Estimates, from a fitted model

O12 Ru3 Yb4 has an ML-estimated elastic constant C33 of approximately 355 GPa.